Task: estimate the ML-DFT (r2SCAN) result for the interchange of one Y atom and one Bi atom in rhombohedral Y2BiSe (space group R-3m, No. 166) (charge: 0).
Answer: formation energy of a pair of neighbouring anti-site defects 5.66 eV

Q: What does ML-DFT (r2SCAN) give for Y and Ag on each other's sites in SrIr2AgY (space group I-4m2) (charge: 0)?
A: The formation energy of a pair of neighbouring anti-site defects is 1.10 eV.

Q: What does ML-r2SCAN+rVV10 give for the interchange of one W atom and one Se atom in rhombohedral WSe2 (space group R3m, No. 160) (charge: 0)?
A: The formation energy of a pair of neighbouring anti-site defects is 9.60 eV.

Task: estimate the ML-DFT (r2SCAN) result for the interchange of one Mg atom and one Ge atom in tetragonal PbMgGeS4 (space group I-4, No. 82) (charge: 0).
Answer: formation energy of a pair of neighbouring anti-site defects 1.42 eV

Q: What does ML-DFT (r2SCAN) give for the interchange of one Ge atom and one Ir atom in tetragonal UIr2Ge2 (space group I4/mmm, No. 139) (charge: 0)?
A: The formation energy of a pair of neighbouring anti-site defects is 2.25 eV.

Q: What does ML-DFT (r2SCAN) give for the interchange of one Au atom and one Cu atom in orthorhombic AuCu4 (space group Ccce, No. 68) (charge: 0)?
A: The formation energy of a pair of neighbouring anti-site defects is 0.09 eV.

Q: What does ML-DFT (r2SCAN) give for the interchange of one Au atom and one In atom in tetragonal Ca4Au5In (space group P4/mmm, No. 123) (charge: 0)?
A: The formation energy of a pair of neighbouring anti-site defects is 0.21 eV.

Task: estimate the ML-DFT (r2SCAN) result for Ir and Ta on each other's sites in La3Ir4Ta4 (space group I-43m) (charge: 0).
Answer: formation energy of a pair of neighbouring anti-site defects 1.68 eV

Q: What does ML-DFT (r2SCAN) give for the interchange of one Pu atom and one Na atom in hexagonal NaPuO2(CO3) (space group P63/mmc, No. 194) (charge: 0)?
A: The formation energy of a pair of neighbouring anti-site defects is 2.80 eV.

Q: What does ML-DFT (r2SCAN) give for the interchange of one Mg atom and one O atom in monoclinic Ca4Mg2Cu6O9 (space group C2/c, No. 15) (charge: 0)?
A: The formation energy of a pair of neighbouring anti-site defects is 8.37 eV.

Task: estimate the ML-DFT (r2SCAN) result for Ni and Si on each other's sites in SrNiSi (space group I41md) (charge: 0).
Answer: formation energy of a pair of neighbouring anti-site defects 1.26 eV

Task: estimate the ML-DFT (r2SCAN) result for the interchange of one Si atom and one Th atom in tetragonal Th2Si (space group I4/mcm, No. 140) (charge: 0).
Answer: formation energy of a pair of neighbouring anti-site defects 3.83 eV

Task: estimate the ML-DFT (r2SCAN) result for Pt and Pd on each other's sites in Pd2PtSi (space group Fmmm) (charge: 0).
Answer: formation energy of a pair of neighbouring anti-site defects 0.45 eV

Task: estimate the ML-DFT (r2SCAN) result for Fe and Mo on each other's sites in Fe3MoC (space group Pm-3m) (charge: 0).
Answer: formation energy of a pair of neighbouring anti-site defects 1.09 eV

Task: estimate the ML-DFT (r2SCAN) result for the interchange of one Sc atom and one Mo atom in monoclinic Sc2MoO6 (space group C2/c, No. 15) (charge: 0).
Answer: formation energy of a pair of neighbouring anti-site defects 1.88 eV

Q: What does ML-DFT (r2SCAN) give for the interchange of one B atom and one Ga atom in orthorhombic Ga3B4 (space group Immm, No. 71) (charge: 0)?
A: The formation energy of a pair of neighbouring anti-site defects is 2.14 eV.

Task: estimate the ML-DFT (r2SCAN) result for the interchange of one Rh atom and one Mg atom in tetragonal Mg2Rh9Zn (space group P4/mmm, No. 123) (charge: 0).
Answer: formation energy of a pair of neighbouring anti-site defects 0.08 eV

Task: estimate the ML-DFT (r2SCAN) result for the interchange of one Ir atom and one Mn atom in tetragonal Hf4MnIr3 (space group I4/mmm, No. 139) (charge: 0).
Answer: formation energy of a pair of neighbouring anti-site defects -0.06 eV

Q: What does ML-r2SCAN+rVV10 give for Ni and Bi on each other's sites in Sc12Ni6Bi (space group R-3) (charge: 0)?
A: The formation energy of a pair of neighbouring anti-site defects is 1.31 eV.

Task: estimate the ML-DFT (r2SCAN) result for the interchange of one Ni atom and one Cd atom in tetragonal Ni2CdCaS4 (space group I-42m, No. 121) (charge: 0).
Answer: formation energy of a pair of neighbouring anti-site defects 0.52 eV

Q: What does ML-DFT (r2SCAN) give for the interchange of one In atom and one Sc atom in tetragonal Sc6In2Si6Au (space group P4/mnc, No. 128) (charge: 0)?
A: The formation energy of a pair of neighbouring anti-site defects is 1.59 eV.

Task: estimate the ML-DFT (r2SCAN) result for the interchange of one Al atom and one Cr atom in hexagonal Zr2CrAl3 (space group P63/mmc, No. 194) (charge: 0).
Answer: formation energy of a pair of neighbouring anti-site defects 0.54 eV

Q: What does ML-DFT (r2SCAN) give for the interchange of one Zn atom and one B atom in hexagonal AgZnBSe3 (space group P63/m, No. 176) (charge: 0)?
A: The formation energy of a pair of neighbouring anti-site defects is 1.47 eV.

Q: What does ML-DFT (r2SCAN) give for the interchange of one Au atom and one Mg atom in cubic MgAuBi (space group F-43m, No. 216) (charge: 0)?
A: The formation energy of a pair of neighbouring anti-site defects is 1.59 eV.

Task: estimate the ML-DFT (r2SCAN) result for the interchange of one Si atom and one Pt atom in tetragonal La2Pt3GaSi4 (space group P-4m2, No. 115) (charge: 0).
Answer: formation energy of a pair of neighbouring anti-site defects 0.40 eV

Task: estimate the ML-DFT (r2SCAN) result for the interchange of one Ru atom and one As atom in monoclinic Ba4La2RuAsO12 (space group C2/m, No. 12) (charge: 0).
Answer: formation energy of a pair of neighbouring anti-site defects -0.13 eV

Q: What does ML-DFT (r2SCAN) give for the interchange of one Mn atom and one Hf atom in rhombohedral Hf2MnN (space group R3m, No. 160) (charge: 0)?
A: The formation energy of a pair of neighbouring anti-site defects is 1.96 eV.

Q: What does ML-DFT (r2SCAN) give for Ga and Bi on each other's sites in Bi3Ga (space group Pm-3m) (charge: 0)?
A: The formation energy of a pair of neighbouring anti-site defects is 0.27 eV.

Task: estimate the ML-DFT (r2SCAN) result for the interchange of one Cd atom and one Hg atom in tetragonal Hg2CdMgS4 (space group I-42m, No. 121) (charge: 0).
Answer: formation energy of a pair of neighbouring anti-site defects -0.05 eV

Task: estimate the ML-DFT (r2SCAN) result for the interchange of one V atom and one Mg atom in orthorhombic MgV2O6 (space group Cmce, No. 64) (charge: 0).
Answer: formation energy of a pair of neighbouring anti-site defects 2.73 eV

Q: What does ML-DFT (r2SCAN) give for the interchange of one Li atom and one In atom in orthorhombic YLi2In (space group Pmma, No. 51) (charge: 0)?
A: The formation energy of a pair of neighbouring anti-site defects is 0.79 eV.

Task: estimate the ML-DFT (r2SCAN) result for the interchange of one Ca atom and one Ta atom in trigonal CaTa2O6 (space group P-31m, No. 162) (charge: 0).
Answer: formation energy of a pair of neighbouring anti-site defects 3.93 eV